a-SiO2/a-HfO2 interface with Ti–Li oxide interlayer (cation ratio 75:25) | ML-r²SCAN (remark: a learned potential made the glass; this method failed a lab check; the HfO2 is largely crystalline) | threshold shift: -0.415 V
amorphous SiO2/HfO2 with an oxide layer of 50% Ta and 50% In | ML-r²SCAN (remark: a learned potential made the glass; this method failed a lab check; the HfO2 is largely crystalline) | threshold shift: -0.124 V
amorphous SiO2/HfO2 gate stack with 10.9×10¹⁴ cations/cm² in its CeO_x dipole layer | ML-r²SCAN (remark: a learned potential made the glass; this method failed a lab check; the HfO2 is largely crystalline) | threshold shift: -0.486 V
a-SiO2/a-HfO2 interface with Al–Sr oxide interlayer (cation ratio 75:25) | ML-r²SCAN (remark: a learned potential made the glass; this method failed a lab check; the HfO2 is largely crystalline) | threshold shift: -0.286 V